However they are worded, all statements below give machine-learned estimates of the named method's results, not calculations or measurements. Some random noise has been added.

In estimated r²SCAN+rVV10, the relaxed interfacial work of separation associated with the Ir(111)/ReB<sub>2</sub>(10-10) boundary decorated with 12.7 Cl atoms per square nanometre (remark: this method has passed no lab check, and failed one on pairs that react) is about 1.2 J m-2.
Here the binding energy of the complex (neutral pair from neutral constituents, isolated defects minus complex) for the (H(Si)–Cu(Ge)) defect complex in zinc-blende SiGe (ordered arrangement of the alloy atoms) is given by estimated DFT-HSE06 as 1.25 eV.
Our estimated DFT-HSE06 estimate of the binding energy of the complex (neutral defects, positive = bound) for the F-H pair (F$_{i}$–H$_{Si}$) in zinc-blende Si$_{0.5}$Ge$_{0.5}$ (ordered alloy) is 1.6 eV.
As for a Li–Se defect pair (Li_Si–Se_Si) in diamond cubic elemental silicon (#227), the binding energy (positive if they attract) (between neutral defects) with estimated DFT-HSE06 comes out at 3.1 eV.
Note that the estimated DFT-r2SCAN work of separation after relaxation for the Cu(001)/Mo<sub>2</sub>C(111) interface with F at 0.38 monolayer coverage (remark: not checked against measurements) is 0.82 J m-2.
At the estimated DFT-HSE06 level, the E<sub>b</sub> (neutral pair from neutral constituents, positive if bound) for interstitial Ru next to interstitial Cl (Ru<sub>i</sub>–Cl<sub>i</sub>) in BN (#216) is 3.4 eV.
The estimated r²SCAN+rVV10 number for the relaxed work of separation of In(101) on NaF(001) with a sheet density of 5.2e14 S atoms per cm² between them (remark: this method failed a lab check: a work of adhesion's change between two substrates) is about 0.36 J m-2.
Based on estimated DFT-r2SCAN, the work of separation (relaxed separated slabs minus the joined interface, per unit area, with the impurity on its preferred side) for the CoAl(110)/V-terminated VB<sub>2</sub>(0001) interface with 2.4e14 C atoms per square centimetre (remark: not checked against measurements) is estimated at 4.6 J m-2.
This section concerns the Ga–B complex (Ga_Al–B_i) in 2H-AlN, whose association energy (neutral defects, energy cost of separating the pair) in estimated DFT-HSE06 is about 1.46 eV.
The estimated DFT-HSE06 result for the E_bind (neutral defects, energy cost of separating the pair) of La on Ge's site next to interstitial Zn in zinc-blende SiGe (F-43m, an ordered alloy) is 2.4 eV.
As for WC-terminated W<sub>2</sub>C(110) coated with Ti(0001), with O impurities at 8.8e14 cm⁻² at the boundary (remark: not checked against measurements), the work of adhesion (energy per area to part the interface into relaxed surfaces, leaving the impurity where the energy is lower) with estimated DFT-r2SCAN comes out at 3.2 J m-2.
Question: For Ru(0001) bonded to Ta<sub>2</sub>C(01-12) with 13.3 S atoms per square nanometre in between (remark: not checked against measurements), what is the relaxed separation energy per unit area in estimated DFT-r2SCAN? Answer: 2.71 J m-2.
Note that the estimated DFT-r2SCAN segregation energy (minimum dopant energy over interface sites minus its energy within the semiconductor) for one Pd atom in an interstitial position at the interface that SiGe(100) forms with Ti<sub>0.8</sub>B<sub>0.2</sub>O<sub>1.63</sub>N<sub>0.18</sub> (remark: an idealized interface; a learned potential made the glass) is -0.28 eV.
If you need the relaxed separation work for Hf-terminated SrHfO<sub>3</sub>(101) covered first with 4.5 Cl atoms per square nanometre and then with Ni(111) (remark: this method failed a lab check: a work of adhesion's change between two substrates), estimated r²SCAN+rVV10 gives about 0.5 J m-2.
At the estimated DFT-HSE06 level, the complex binding energy (neutral pair from neutral constituents, energy released on pairing) for the V_C–Sn_Si complex in 4H-SiC is 1.8 eV.
What does estimated DFT-HSE06 give for the binding energy E<sub>b</sub> for neutral defects (positive if bound) of the Cr<sub>i</sub>-P<sub>C</sub> associate in 3C-carborundum? 0.9 eV.
